# ML estimates for materials that may not exist (not first-principles results)

Li3TaO4 [I4/mmm]; ML-r2SCAN; energy separation to the next conduction band: 1.47 eV
Ba2AgP [R-3m]; ML-r2SCAN+rVV10; energy separation to the next conduction band: 1.14 eV
C3H9SBr [P21/m, No. 11]; ML-r2SCAN+rVV10; energy separation to the next conduction band: 0.04 eV
C4H6N11AgO2 [C2/c, No. 15]; ML-r2SCAN+rVV10; energy separation to the next conduction band: 0.00 eV
ZrThN3H [P3m1, No. 156]; ML-r2SCAN; energy separation to the next conduction band: 0.93 eV
Cs2LiAsBr6 [Fm-3m, No. 225]; ML-r2SCAN+rVV10; energy separation to the next conduction band: 1.11 eV
PbTa2O3(PO4)2 [C2/c]; ML-r2SCAN; energy separation to the next conduction band: 0.03 eV
Pt(AsO4)(OH) [P-1, No. 2]; ML-r2SCAN; energy separation to the next conduction band: 0.47 eV